Output of a DFT surrogate for materials that may not exist (not simulated directly):

At the ML-r²SCAN+rVV10 level, a-P23.8La6.7O69.5 (remark: a learned potential made the glass) shows a Young's modulus of 52 GPa.
At the ML-r²SCAN level, the (001) surface of GaZr2NbO8 [I-42m] shows a surface energy of 1.1 J/m2.
At the ML-r²SCAN with HSE06's shift level, amorphous Si73B12Ba10Y5 oxide (remark: a learned potential made the glass; this method failed a lab check) shows an estimated Tauc gap of 6.7 eV.
At the ML-r²SCAN level, triclinic Cr9GaSn2C2Se2 [P1, triclinic] shows a formation energy of -0.1 eV/atom.
At the ML-HSE level, K4Li2WNiSn4 [I222] shows an estimated band gap of 0.5 eV.
At the ML-r²SCAN on a learned potential's paths level, Sr diffusion via vacancies in antiperovskite Sr3BiN (ion charge: 2, path: the easiest) shows a migration barrier of 0.8 eV.
According to an ML model of a dielectric-dependent hybrid+SOC, the Ba0.5Ca0.5Zr0.75Sn0.25O3–lanthanum scandate heterointerface, strained to SrHf0.25Ti0.75O3 (001) (remark: this method failed a lab check) has an electron barrier from the first layer into the second of 0.8 eV.
According to ML-r²SCAN with HSE06 band edges, the AuSn–H-terminated diamond(111) interface (remark: this method failed a lab check) has an electron barrier of 4.8 eV.
According to ML-HSE, melt-quenched amorphous AlTaGaOx (Al:Ta:Ga = 69:25:6) (remark: a learned potential made the glass) has an estimated gap with tail states of 5.1 eV.
According to ML-r²SCAN+rVV10 with HSE06 band edges, a C-for-Se substitution in orthorhombic K3NbSe4 [Pnma, orthorhombic] (under the most favorable growth conditions for the defect) (remark: further charges may be stable) has a formation energy with Fermi level in mid gap of 4.1 eV.
According to ML-r²SCAN+rVV10, hexagonal RbAl2In10GeAs7P4 [P63mc, hexagonal] has an estimated band gap of 0.5 eV.
At the ML-r²SCAN level, Sr2Cu2Ga [Immm] shows a formation energy of -0.2 eV/atom.